AgHgVO₄ [C2/c]
functional: ML-evGW0
predicted energy gap: 3.12 eV

Sn (100) bonded to LiCl (001) (rock salt structure)
functional: ML-r2SCAN+rVV10
remark: this method failed a lab check
work of separation: 0.25 J/m²

NaBaAs [P6̄2m]
functional: ML-HSE06 with spin-orbit coupling where it matters, over all directions
electron effective mass: 0.272 m_0

VMoB [Cmcm]
functional: ML-DFT-r2SCAN
ΔE_f: -0.56 eV per atom

C [P6₃/mmc], dilute limit of Ir doping
functional: ML-r2SCAN+rVV10
ΔH_sol (elemental solute reference): 5.61 eV

ScHfW2C3 [I4/mmm]
functional: ML-DFT-r2SCAN
G: 160 GPa

ZrWMoO₇ [P1̄]
functional: ML-DFT-r2SCAN
room-temperature resistivity: 48 μΩ·cm

Mg₀.₈₂Al₀.₁₈O₁.₀₉ glass
functional: an ML model of a learned potential
specific mass: 2.92 g/cc

Ag₃Ga₂P₃ [C2/m]
functional: ML-r2SCAN+rVV10
Drude plasma frequency: 1.69 eV

CuCdInS₃ [I4̄2d]
functional: ML-DFT-r2SCAN
bulk modulus B: 68 GPa

Ge₀.₂₈Si₀.₁₉Sb₀.₅₃ glass
functional: ML-r2SCAN with HSE06's shift
remark: a learned potential made the glass; this method failed a lab check
predicted band gap energy by the Tauc method: 0.31 eV

AgTl₄I₅ [C222₁]
functional: ML-HSEsol
total (electronic + ionic) dielectric constant: 17.6

(010) Ru₃C₂ surface [Pnma]
functional: ML-RPBE
ΔE_N (RPBE): -0.63 eV

In0.0625Ga0.9375As0.625P0.375/In0.25Al0.75Sb on GaAs(001)
functional: ML-HSE06 + spin-orbit coupling
remark: this method failed a lab check
conduction band offset E_c(In₀.₂₅Al₀.₇₅Sb) − E_c(In₀.₀₆₂₅Ga₀.₉₃₇₅As₀.₆₂₅P₀.₃₇₅): -0.14 eV

Sc₅Nb₆In [Immm]
functional: ML-DFT-r2SCAN
G: 32.2 GPa

RbZn₄Sb₃O₁₂ [R3]
functional: ML-DFT-r2SCAN
total (electronic + ionic) dielectric constant: 9.8